Machine-learning estimates for real and hypothetical materials:

Al₂Ba₃Ge₂ (space group C2/m, no. 12) by ML-DFT-r2SCAN => elastic stiffness C66 23.1 GPa
MgAgGa3 (space group P21/m) by ML-DFT-r2SCAN => elastic stiffness C66 19.3 GPa
CCa₂Pd₂Rh₄ (space group I4/mmm, no. 139) by ML-DFT-r2SCAN => elastic stiffness C66 51.0 GPa
Sc5GeSe5 (space group C2/m) by ML-DFT-r2SCAN => elastic stiffness C66 38.9 GPa
GaO₄Rh (space group P2₁/c, no. 14) by ML-DFT-r2SCAN => elastic stiffness C66 160.2 GPa
Cu₂LaO₄Sb₂Se₂ (space group I4/mmm, no. 139) by ML-r2SCAN+rVV10 => elastic stiffness C66 68.3 GPa
C₂₃H₁₈Ag₂Si₁₂ (space group P1, no. 1) by ML-r2SCAN+rVV10 => elastic stiffness C66 25.8 GPa
Sn4WSiO9 (space group I-4) by ML-DFT-r2SCAN => elastic stiffness C66 22.8 GPa